Surrogate-model predictions for known or invented materials.

We ran ML-r2SCAN+rVV10 on amorphous BCaOxNy (B:Ca = 88:12, O:N = 60:40) (remark: a learned potential made the glass) and found that its Young's modulus is 75 GPa.
When amorphous Co59Ni27P6Ti8 is calculated with ML-DFT (r2SCAN) (remark: a learned potential made the glass; the modulus is about 15% above a fully relaxed glass's), the Young's modulus is 147 GPa.
When amorphous P28Si16Se56 is calculated with ML-r2SCAN+rVV10 (remark: a learned potential made the glass), the Young's modulus is 14.5 GPa.
When amorphous Ni70Mg21Cu5La4 is calculated with ML-DFT (r2SCAN) (remark: a learned potential made the glass; the modulus is about 15% above a fully relaxed glass's), the Young's modulus is 92 GPa.
When amorphous Al0.65Si0.21Ca0.14O1.535 is calculated with ML-r2SCAN+rVV10 (remark: a learned potential made the glass), the Young's modulus is 109 GPa.
We ran ML-r2SCAN+rVV10 on amorphous Si48Se41Te11 (remark: a learned potential made the glass) and found that its Young's modulus is 27.1 GPa.
We ran ML-r2SCAN+rVV10 on amorphous Si0.56Hf0.44O2 (remark: a learned potential made the glass) and found that its Young's modulus is 84 GPa.
When amorphous Cu5Ga61O7Si27 (1.872 g/cm3) is calculated with ML-r2SCAN+rVV10 (remark: a learned potential made the glass), the Young's modulus is 78 GPa.
When amorphous B24Co64P9Ta3 is calculated with ML-DFT (r2SCAN) (remark: a learned potential made the glass; the modulus is about 15% above a fully relaxed glass's), the Young's modulus is 197 GPa.
We ran ML-r2SCAN+rVV10 on amorphous Al0.65Ge0.25Ga0.1O1.625 (remark: a learned potential made the glass) and found that its Young's modulus is 134 GPa.
When amorphous Zn88Al7Sn5 oxide is calculated with ML-r2SCAN+rVV10 (remark: a learned potential made the glass), the Young's modulus is 95 GPa.
When amorphous Si0.54N0.46 (2.895 g/cm3) is calculated with ML-r2SCAN+rVV10 (remark: a learned potential made the glass), the Young's modulus is 223 GPa.
We ran ML-DFT (r2SCAN) on amorphous Ba38Cu24Ta20P18 (remark: a learned potential made the glass; the modulus is about 15% above a fully relaxed glass's) and found that its Young's modulus is 31.2 GPa.
When a-Si13.1Hf10.5Ta8.3O68.1 is calculated with ML-r2SCAN+rVV10 (remark: a learned potential made the glass), the Young's modulus is 83 GPa.
We ran ML-r2SCAN+rVV10 on amorphous Ge41Se44Te15 (remark: a learned potential made the glass) and found that its Young's modulus is 22.9 GPa.
We ran ML-r2SCAN+rVV10 on amorphous CaSiOxNy (Ca:Si = 62:38, O:N = 82:18) (remark: a learned potential made the glass) and found that its Young's modulus is 85 GPa.
When amorphous AlHfOxNy (Al:Hf = 53:47, O:N = 66:34) is calculated with ML-r2SCAN+rVV10 (remark: a learned potential made the glass), the Young's modulus is 168 GPa.
We ran ML-DFT (r2SCAN) on amorphous B18P22Ti60 (remark: a learned potential made the glass; the modulus is about 15% above a fully relaxed glass's) and found that its Young's modulus is 171 GPa.
When amorphous Fe70Mg19Mo11 is calculated with ML-DFT (r2SCAN) (remark: a learned potential made the glass; the modulus is about 15% above a fully relaxed glass's), the Young's modulus is 111 GPa.
We ran ML-r2SCAN+rVV10 on amorphous BLaOxNy (B:La = 73:27, O:N = 76:24) (remark: a learned potential made the glass) and found that its Young's modulus is 69 GPa.
When amorphous Al0.36Ge0.33Hf0.17Si0.14O1.82 is calculated with ML-r2SCAN+rVV10 (remark: a learned potential made the glass), the Young's modulus is 100 GPa.
When amorphous Al6Co81Zr13 is calculated with ML-DFT (r2SCAN) (remark: a learned potential made the glass; the modulus is about 15% above a fully relaxed glass's), the Young's modulus is 141 GPa.
We ran ML-r2SCAN+rVV10 on amorphous P0.73Mg0.27O2.095 (remark: a learned potential made the glass) and found that its Young's modulus is 56 GPa.
When amorphous Ge30Se47Si23 is calculated with ML-r2SCAN+rVV10 (remark: a learned potential made the glass), the Young's modulus is 31.2 GPa.
We ran ML-r2SCAN+rVV10 on amorphous Si79Ta15Zn6 oxide (remark: a learned potential made the glass) and found that its Young's modulus is 64 GPa.
We ran ML-r2SCAN+rVV10 on amorphous Ge–H (71 at.% Ge and 29 at.% H, 1.964 g/cm3) (remark: a learned potential made the glass) and found that its Young's modulus is 69 GPa.
We ran ML-r2SCAN+rVV10 on amorphous Al0.48In0.35Sn0.17O1.585 (remark: a learned potential made the glass) and found that its Young's modulus is 130 GPa.
We ran ML-r2SCAN+rVV10 on amorphous Zn0.48Ga0.33In0.19O1.26 (remark: a learned potential made the glass) and found that its Young's modulus is 99 GPa.
We ran ML-r2SCAN+rVV10 on amorphous Sn58Ga32Te10 oxide (remark: a learned potential made the glass) and found that its Young's modulus is 119 GPa.
We ran ML-r2SCAN+rVV10 on amorphous Y80Si20 oxide (remark: a learned potential made the glass) and found that its Young's modulus is 107 GPa.
When amorphous SiBOxNy (Si:B = 56:44, O:N = 62:38) is calculated with ML-r2SCAN+rVV10 (remark: a learned potential made the glass), the Young's modulus is 92 GPa.
We ran ML-r2SCAN+rVV10 on amorphous Si68La32 oxide (remark: a learned potential made the glass) and found that its Young's modulus is 70 GPa.